Approximate values: calculated results with some random noise added.

Next is Na migration by the interstitial mechanism in ZrO2 (P42/nmc, tetragonal, charge +1) (remark: With this defect the whole of the smaller supercell can distort from the tetragonal structure, and fall in r2SCAN by 0.2 eV; The lowest form's or the saddle's largest moves, in the smaller cell and then in HSE06, add up to over 0.8 Å, so HSE06's value is less sure), where approximate r²SCAN puts the migration barrier (in all three dimensions) at about 2.74 eV.
Question: For diffusion of the F_O-V_O complex in monoclinic HfO2 (triply positive) (remark: The guest and the vacancy have formal charges of one sign, so they may repel, and be kept together only by the definition), what is the migration barrier (within the (1 0 0) plane) in approximate r²SCAN? Answer: 1.3 eV.
The migration barrier (within the (0 0 1) plane) obtained with approximate HSE for migration of the Na interstitial in rhombohedral YOF (singly positive) is 3.12 eV.
The value we adopt for the approximate r²SCAN migration barrier (in all three dimensions) of diffusion of the Mn_Ni-V_Ni complex in fluorite-type NiSi2 (remark: The final single points moved r2SCAN's barrier by +0.35 eV, so it depends on the k-points, or on which electronic state a run finds; In r2SCAN the search met a form with two or more host atoms on other elements' sites, 1.5 eV under the path's top; The r2SCAN search in 96 sites also met a path whose top is at only about 3.0 eV) is about 3.7 eV.
